In place of calculations or measurements, all entries below give a machine-learned model's estimate of what the named method would yield. Some random noise has been added.

The entry for Au(001) on rutile-type SnO2(100) with 2.2 atoms of Zr per square nanometre trapped beneath the film (remark: this method failed a lab check: a work of adhesion's change between two substrates) records the surrogate r2SCAN+rVV10 relaxed adhesion energy (work per area to split the interface, minimized over which surface keeps the impurity) as 0.4 J/m².
Note that the surrogate r2SCAN bulk-to-interface transfer energy (dopant energy at the best interface site minus that in the semiconductor) for TiNi3 on Si(111) with a substitutional Ga atom at the interface (remark: an idealized interface) is -0.7 eV.
Note that the surrogate HSE06 interstitial detachment energy (cost of moving the added interstitial far from the cluster, all species neutral) for the vacancy-centred S3V cluster in germanium with Mn at an interstitial site attached is 2.25 eV.
Q: What is the surrogate r2SCAN relaxed separation work (lower of the values for leaving the impurity on the film or on the substrate) for the In(101)-on-La-ended La2SiO5(010) (X1 oxyorthosilicate structure) interface carrying H impurities at 2.4e14 cm⁻² (remark: not checked against measurements)? A: 0.5 J/m2.
Here the relaxed work of separation (impurity left on the energetically preferred surface) for aluminium diboride-type ScB2(10-11) covered first with N at a coverage of 3/4 ML and then with Ca(111) (remark: this method has passed no lab check, and failed one on pairs that react) is given by surrogate r2SCAN+rVV10 as 2.8 J/m².
The surrogate HSE06 neutral binding energy (referenced to the two isolated neutral defects, positive if pairing is favoured) for CeO2 with interstitial Ti sitting right next to the Fe interstitial is 0.9 eV.
For a system consisting of a single Cr interstitial at the junction of Nb3Ge and Si(111) (remark: an idealized interface), the surrogate r2SCAN minimum segregation energy (interface minus semiconductor interior, at the most favourable site) is -2.3 eV.
The entry for Cu(111) in contact with C40-type TaSi2(0001) across an interface containing O at a dose of 1.0e15 cm^-2 (remark: this method has passed no lab check, and failed one on pairs that react) records the surrogate r2SCAN+rVV10 separation energy per unit area (after relaxation, impurity kept on the side that minimizes the energy) as 1.0 J/m².
Question: For a pair of adjacent defects in La2O3 (P-3m1) comprising substitutional Pt on the La site and an extra Zn atom between lattice sites (remark: all defects neutral), what is the pair binding energy in surrogate HSE06? Answer: about 2.80 eV.
Within surrogate HSE06, the neutral complex binding energy for the Au_i defect next to Au substituting for Ce in fluorite CeO2 comes to 3.2 eV.
The pair binding energy (energy of the isolated neutral defects minus that of the neutral pair) obtained with surrogate HSE06 for the 1NN complex of Pt occupying one Ge site with the Li_Ge substitutional defect in SiGe is 0.6 eV.
The surrogate r2SCAN functional places the relaxed adhesion energy (work per area to split the interface, minimized over which surface keeps the impurity) for YOF(0001) (rhombohedral oxyfluoride structure) coated with NiAl(110), with an amount of S equivalent to 0.38 ML at the boundary (remark: not checked against measurements) at about 0.06 J/m².
For a pair of adjacent defects in 3C-SiC comprising a single Ru interstitial and Ru substituting for Si, the surrogate HSE06 pair dissociation energy (energy needed to split the neutral pair into isolated neutral defects) is about 2.42 eV.
